Estimated by a model fitted to DFT

Task: estimate the ML-predicted r2SCAN result for Ga in interstitial configuration in charge state -1 in BeO [P63mc] (wurtzite).
Answer: kinetic barrier to long-range diffusion 1.03 eV

Q: What does surrogate HSE06 give for a complex of C at an O site and Li at an Al site in corundum (Al2O3)?
A: The pair binding energy at total charge -4 is -1.49 eV.

Task: estimate the ML-predicted HSE06 result for a Na_Mg substitution beside Mn at a Mg site in rock-salt MgO.
Answer: stabilization energy of the pair in Mn_Mg(+2) + Na_Mg(-1) → Mn_Mg–Na_Mg(+1) 0.94 eV

Q: What does ML-HSE06 give for Y on the Hf sublattice and substitutional Li on the Hf site side by side in monoclinic HfO2 [P21/c] (remark: shallow levels aren't counted)?
A: The position of the -1/-2 level above the VBM is 1.4 eV.